# Approximate values from a learned model for materials that may not exist (not simulated directly)

Q: What does ML-r²SCAN give for a dilute In impurity in Mg (Fm-3m)?
A: The solution energy relative to the elemental solute is -0.32 eV.

Q: What does ML-r²SCAN give for Y<sub>5</sub>Lu<sub>7</sub>Ta<sub>8</sub>O<sub>37</sub> (C2)?
A: The CBM effective mass is 7.2 mₑ.